Properties predicted by machine learning for known or invented materials (not simulated directly).

Calculations on orthorhombic Ba2Tl2O5 [Pnma, No. 62] with ML-r²SCAN yield a predicted bandgap of 0.54 eV.